Estimated by a model fitted to DFT

Calculations on the monoclinic gallium oxide (100)/NdRhO$_{3}$(011) interface with ML-estimated r²SCAN+rVV10 yield a work of separation per unit area of 1.36 J/m2.
Calculations on the niobium carbide (100)/strontium hydride bromide (001) interface with ML-estimated r²SCAN+rVV10 (remark: this method failed a lab check: work of separation) yield a work of separation per unit area of 0.37 J/m2.
Calculations on the dimolybdenum carbide (101)/thorium(110) interface with ML-estimated r²SCAN+rVV10 yield a work of separation per unit area of 3.72 J/m2.
With ML-estimated r²SCAN+rVV10, we obtain for the magnesium(10-11)/palladium silicide (10-10) interface a work of separation per unit area of 2.64 J/m2.
With ML-estimated r²SCAN+rVV10, we obtain for Fm-3m TiN(100) on Cmcm YSi(001) a work of separation per unit area of 1.23 J/m2.
Calculations on Fm-3m Co2FeAl(110) on P4/mmm MnPt(110) with ML-estimated r²SCAN+rVV10 yield a work of separation per unit area of 4.01 J/m2.
With ML-estimated r²SCAN+rVV10, we obtain for the palladium diantimonide (110)/trichromium silicide (110) interface a work of separation per unit area of 3.84 J/m2.
With ML-estimated r²SCAN+rVV10, we obtain for the interface between copper(001) and rutile-structured osmium dioxide (101) (remark: this method has passed no lab check, and failed one on pairs that react) an interface separation energy of 1.99 J/m2.
With ML-estimated r²SCAN+rVV10, we obtain for Pm-3m PrCd(110) on Pmc21 AlInN2(110) [wurtzite (10-10)] (remark: this method failed a lab check: work of separation) a work of separation per unit area of 2.44 J/m2.
With ML-estimated r²SCAN+rVV10, we obtain for the vanadium(100)/LuIr$_{2}$(100) interface a work of separation per unit area of 5.05 J/m2.
With ML-estimated r²SCAN+rVV10, we obtain for the Pd$_{2}$Ge(10-10)/tin(101) interface a work of separation per unit area of 2.13 J/m2.
Calculations on the Ni$_{2}$In$_{3}$(10-10)/Cr$_{3}$C(001) interface with ML-estimated r²SCAN+rVV10 yield a work of separation per unit area of 3.82 J/m2.
Calculations on the strontium tungstate (112)/La$_{3}$TaO$_{7}$(110) interface with ML-estimated r²SCAN+rVV10 yield a work of separation per unit area of 1.34 J/m2.
With ML-estimated r²SCAN+rVV10, we obtain for the tantalum carbide (100)/beryllium oxide (10-10) interface (remark: this method failed a lab check: work of separation) a work of separation per unit area of 0.76 J/m2.
Calculations on the hexagonal cobalt(10-11)/scandium disilicate (110) interface with ML-estimated r²SCAN+rVV10 (remark: this method failed a lab check: work of separation) yield a work of separation per unit area of 0.97 J/m2.
With ML-estimated r²SCAN+rVV10, we obtain for R-3c Ti2O3(0001) on P42/mnm CrO2(101) a work of separation per unit area of 3.52 J/m2.